Datasheet — Cs₃Er₂Al₂I₁₅
ML-estimated ΔH_f ........ -1.42 eV/atom
Datasheet — Rh₀.₀₅Pd₀.₉₅
ML-estimated coefficient of linear thermal expansion ........ 12.1 10⁻⁶ K⁻¹
Datasheet — CoZn2GeH2O6 (P21/c)
ML-estimated mean atomic volume ........ 10.87 Å³
Datasheet — RbH2IO
ML-estimated ΔH_f ........ -1.24 eV/atom